Output of a DFT surrogate.

ML-DFT-r2SCAN run on monoclinic TiNi8Ga3 [#6] finished: energy of cohesion = 4.56 eV/atom
ML-r2SCAN+rVV10 run on PdS2O6F2 [P-3] finished: energy of cohesion = 4.05 eV/atom
ML-DFT-r2SCAN run on Zr6Ga3TcPdPt [Ibam] finished: energy of cohesion = 5.59 eV/atom
ML-DFT-r2SCAN run on tetragonal HfCu9SbAs [#139] finished: energy of cohesion = 3.98 eV/atom
ML-r2SCAN+rVV10 run on monoclinic SrAgInS3 [#11] finished: energy of cohesion = 3.97 eV/atom
ML-DFT-r2SCAN run on orthorhombic ScZrCu6 [#25] finished: energy of cohesion = 4.31 eV/atom
ML-r2SCAN+rVV10 run on cubic Y3InSe6 [#221] finished: energy of cohesion = 4.85 eV/atom
ML-DFT-r2SCAN run on trigonal HfV3C2P2 [#156] finished: energy of cohesion = 6.19 eV/atom
ML-DFT-r2SCAN run on orthorhombic Zr4NiCr [#65] finished: energy of cohesion = 5.21 eV/atom
ML-DFT-r2SCAN run on Be2CdCo2Sn4 [P3] finished: energy of cohesion = 3.38 eV/atom
ML-DFT-r2SCAN run on orthorhombic MgLa4O6 [#63] finished: energy of cohesion = 6.45 eV/atom
ML-DFT-r2SCAN run on orthorhombic Ta2Ir5P [#55] finished: energy of cohesion = 7.50 eV/atom
ML-DFT-r2SCAN run on tetragonal Rh2ZnGa [#139] finished: energy of cohesion = 4.46 eV/atom
ML-DFT-r2SCAN run on orthorhombic Hf2Ni4Ge4TeSe [#38] finished: energy of cohesion = 4.83 eV/atom
ML-DFT-r2SCAN run on trigonal Zr2ScMn5In3Ni3 [#164] finished: energy of cohesion = 4.05 eV/atom
ML-DFT-r2SCAN run on hexagonal Hf3Cu2Zn3 [#189] finished: energy of cohesion = 4.08 eV/atom
ML-DFT-r2SCAN run on orthorhombic Na6Ca2CoAg7Ir [#38] finished: energy of cohesion = 2.55 eV/atom
ML-DFT-r2SCAN run on tetragonal CaAg2SbS4 [#119] finished: energy of cohesion = 3.46 eV/atom
ML-DFT-r2SCAN run on orthorhombic TiMn2FeCuS6 [#63] finished: energy of cohesion = 4.38 eV/atom
ML-r2SCAN+rVV10 run on Si34H20CaO8 [P-1] finished: energy of cohesion = 4.33 eV/atom
ML-DFT-r2SCAN run on tetragonal Ti2Si [#129] finished: energy of cohesion = 5.32 eV/atom
ML-DFT-r2SCAN run on Cs4OF2 [Pbam] finished: energy of cohesion = 3.17 eV/atom
ML-DFT-r2SCAN run on monoclinic Y4Al3In6Ge3 [#6] finished: energy of cohesion = 3.79 eV/atom
ML-r2SCAN+rVV10 run on triclinic C12H10Br3N2Sb [#1] finished: energy of cohesion = 4.84 eV/atom